Machine-learning estimates, not calculations

* SrNbO3(101)/BaMoO4(001): estimated r2SCAN+rVV10 (remark: this method failed a lab check: work of separation) ideal work of separation (W_sep) 1.83 J m⁻²
* Mg(0001)–PdCoO2(01−11) interface: estimated r2SCAN+rVV10 (remark: this method has passed no lab check, and failed one on pairs that react) separation work 3.2 J m⁻²
* Tl(0001)–RuO2(100) interface: estimated r2SCAN+rVV10 (remark: this method has passed no lab check, and failed one on pairs that react) separation work 1.15 J m⁻²
* Ti2O(0001)/β-W(110): estimated r2SCAN+rVV10 ideal work of separation (W_sep) 5.39 J m⁻²
* YAg(100)/Fe2B(211): estimated r2SCAN+rVV10 ideal work of separation (W_sep) 3.88 J m⁻²
* V3S(110)/Ta2C(0001): estimated r2SCAN+rVV10 ideal work of separation (W_sep) 3.86 J m⁻²
* LaMg2(111)/Rh(111): estimated r2SCAN+rVV10 ideal work of separation (W_sep) 3.94 J m⁻²
* Fm-3m CaSe(100) on Pm-3m RbMnF3(100): estimated r2SCAN+rVV10 ideal work of separation (W_sep) 1.16 J m⁻²
* HfTe3(001)/Lu(10-10): estimated r2SCAN+rVV10 ideal work of separation (W_sep) 2.2 J m⁻²
* Ru5Si3(110)/Zr5Te4(100): estimated r2SCAN+rVV10 ideal work of separation (W_sep) 2.84 J m⁻²
* Sr2Si(001)/rhombohedral Ga2O3(01-12): estimated r2SCAN+rVV10 ideal work of separation (W_sep) 1.53 J m⁻²
* GaP(110)/Dy2O2Te(103): estimated r2SCAN+rVV10 ideal work of separation (W_sep) 0.78 J m⁻²
* fcc Co(100)/MnAs(10-10): estimated r2SCAN+rVV10 ideal work of separation (W_sep) 2.75 J m⁻²
* TiRu(100)/LiO(10-12): estimated r2SCAN+rVV10 (remark: this method failed a lab check: work of separation) ideal work of separation (W_sep) 8.23 J m⁻²
* SiC(111)A (F-43m)/hexagonal GaN(0001)A: estimated r2SCAN+rVV10 ideal work of separation (W_sep) 4.25 J m⁻²
* ScSi(010)/AlB2-type YSi2(11-20): estimated r2SCAN+rVV10 ideal work of separation (W_sep) 1.94 J m⁻²